Neural-network predictions for materials that may not exist (not first-principles results).

According to ML-HSE06 + SOC, the Al$_x$Ga$_{1-x}$As (x = 0.875)/In$_x$Ga$_{1-x}$P (x = 0.125) heterojunction, strained to GaAs (001) (remark: this method failed a lab check) has a hole barrier from the first layer into the second of -0.17 eV.